the AlAs–Hg<sub>x</sub>Mg<sub>1−x</sub>S (x = 0.25) heterointerface (substrate: Al<sub>0.375</sub>Ga<sub>0.625</sub>P(001)) was studied in ML-HSE06 + SOC (remark: this method failed a lab check), where its conduction band offset E<sub>c</sub>(Hg<sub>0.25</sub>Mg<sub>0.75</sub>S) − E<sub>c</sub>(AlAs) equals -0.25 eV.
Within ML-HSE06 + SOC, the InP–In<sub>0.75</sub>Ga<sub>0.25</sub>As<sub>0.9375</sub>P<sub>0.0625</sub> heterointerface (substrate: GaAs<sub>0.9375</sub>Sb<sub>0.0625</sub>(001)) (remark: this method failed a lab check) is found to have a conduction band offset E<sub>c</sub>(In<sub>0.75</sub>Ga<sub>0.25</sub>As<sub>0.9375</sub>P<sub>0.0625</sub>) − E<sub>c</sub>(InP) of -0.35 eV.
Within ML-HSE06 + SOC, the In<sub>0.75</sub>Ga<sub>0.25</sub>As<sub>0.5625</sub>P<sub>0.4375</sub>–Zn<sub>0.25</sub>Cd<sub>0.3125</sub>Mg<sub>0.4375</sub>S<sub>0.75</sub>Se<sub>0.25</sub> heterointerface (substrate: In<sub>0.25</sub>Al<sub>0.75</sub>As(110)) (remark: this method failed a lab check) is found to have a conduction band offset E<sub>c</sub>(Zn<sub>0.25</sub>Cd<sub>0.3125</sub>Mg<sub>0.4375</sub>S<sub>0.75</sub>Se<sub>0.25</sub>) − E<sub>c</sub>(In<sub>0.75</sub>Ga<sub>0.25</sub>As<sub>0.5625</sub>P<sub>0.4375</sub>) of 0.34 eV.
Within ML-HSE06 + SOC, the AlP<sub>1−x</sub>Sb<sub>x</sub> (x = 0.9375)–In<sub>0.75</sub>Al<sub>0.25</sub>As<sub>0.6875</sub>Sb<sub>0.3125</sub> heterointerface (substrate: GaSb(001)) (remark: this method failed a lab check) is found to have a conduction band offset E<sub>c</sub>(In<sub>0.75</sub>Al<sub>0.25</sub>As<sub>0.6875</sub>Sb<sub>0.3125</sub>) − E<sub>c</sub>(AlP<sub>0.0625</sub>Sb<sub>0.9375</sub>) of -0.95 eV.
In0.75Al0.25P0.9375Sb0.0625/InAs0.625P0.375 on InAs0.0625P0.9375(110) was studied in ML-HSE06 + SOC (remark: this method failed a lab check), where its conduction band offset E<sub>c</sub>(InAs<sub>0.625</sub>P<sub>0.375</sub>) − E<sub>c</sub>(In<sub>0.75</sub>Al<sub>0.25</sub>P<sub>0.9375</sub>Sb<sub>0.0625</sub>) equals -0.42 eV.
Within ML-HSE06 + SOC, the Al<sub>x</sub>Ga<sub>1−x</sub>As (x = 0.8125)–AlAs heterointerface (substrate: Zn<sub>0.625</sub>Cd<sub>0.375</sub>Se(001)) (remark: this method failed a lab check) is found to have a conduction band offset E<sub>c</sub>(AlAs) − E<sub>c</sub>(Al<sub>0.8125</sub>Ga<sub>0.1875</sub>As) of -0.09 eV.
MgSe0.8125Te0.1875/Al0.5625Ga0.4375As0.75P0.25 on InP(001) was studied in ML-HSE06 + SOC (remark: this method failed a lab check), where its conduction band offset E<sub>c</sub>(Al<sub>0.5625</sub>Ga<sub>0.4375</sub>As<sub>0.75</sub>P<sub>0.25</sub>) − E<sub>c</sub>(MgSe<sub>0.8125</sub>Te<sub>0.1875</sub>) equals -0.32 eV.
Within ML-HSE06 + SOC, the GaAs–AlAs<sub>1−x</sub>Sb<sub>x</sub> (x = 0.1875) heterointerface (substrate: In<sub>0.625</sub>Ga<sub>0.375</sub>P(110)) (remark: this method failed a lab check) is found to have a conduction band offset E<sub>c</sub>(AlAs<sub>0.8125</sub>Sb<sub>0.1875</sub>) − E<sub>c</sub>(GaAs) of 0.21 eV.